Machine-learning estimates, not calculations

hexagonal InN(10-10)/tetragonal SrS2(112)
functional: ML-estimated r2SCAN+rVV10
work of separation: 1.76 J/m²

hexagonal Re(10-10)/MoSi2-type OsAl2(110)
functional: ML-estimated r2SCAN+rVV10
remark: this method failed a lab check: work of separation
work of separation: 4.85 J/m²